Estimated by a model fitted to DFT

When a film of tetragonal BaSe₃ (101) on rhombohedral Cs₂O (0001) is calculated with ML-predicted r2SCAN+rVV10, the interfacial work of separation is 0.32 J/m^2.
We ran ML-predicted r2SCAN+rVV10 on a film of tetragonal MgF₂ (110) on tetragonal AgAlSe₂ (110) and found that its interfacial work of separation is 0.37 J/m^2.
We ran ML-predicted r2SCAN+rVV10 on a La (111)/BaF₂ (110) stack (remark: this method failed a lab check: a work of adhesion's change between two substrates) and found that its interfacial work of separation is 0.75 J/m^2.
When a film of hexagonal ScB₂ (112̄0) on orthorhombic BeAl₂O₄ (101) is calculated with ML-predicted r2SCAN+rVV10 (remark: this method failed a lab check: work of separation), the interfacial work of separation is 2.55 J/m^2.
We ran ML-predicted r2SCAN+rVV10 on a film of hexagonal MoP (0001) on cubic PdGa (110) and found that its interfacial work of separation is 4.01 J/m^2.
We ran ML-predicted r2SCAN+rVV10 on Fd-3m Ge(110) on Fm-3m AgCl(100) and found that its interfacial work of separation is 0.84 J/m^2.
We ran ML-predicted r2SCAN+rVV10 on a film of tetragonal Ta₂Ni (110) on cubic RbCaF₃ (110) (remark: this method failed a lab check: work of separation) and found that its interfacial work of separation is 1.25 J/m^2.
We ran ML-predicted r2SCAN+rVV10 on a film of TaN (101̄0) (P6̄m2) on cubic Mo (110) and found that its interfacial work of separation is 3.59 J/m^2.